ML-r2SCAN meta-GGA predicts that Hf3ON (R3m, no. 160) has a shear modulus G of 104 GPa.
ML-r2SCAN meta-GGA predicts that Mo5Si6 (P-6m2, no. 187) has a shear modulus G of 139 GPa.
ML-r2SCAN meta-GGA predicts that Sr2Ga2Te5 (Cc, no. 9) has a shear modulus G of 12.1 GPa.
ML-r2SCAN meta-GGA gives CoNb8Ru3O32 (P1, no. 1) a shear modulus G of 48.1 GPa.
ML-r2SCAN meta-GGA predicts that SiNdMgOsO6 (P21, no. 4) has a shear modulus G of 90 GPa.
ML-r2SCAN meta-GGA predicts that Sr2InAl (Amm2) has a shear modulus G of 17.6 GPa.
ML-r²SCAN+U predicts that ZnNi7Al16O32 (Cm, no. 8) has a shear modulus G of 99 GPa.
ML-r2SCAN meta-GGA predicts that La6Ge2N (Pm, no. 6) has a shear modulus G of 22.2 GPa.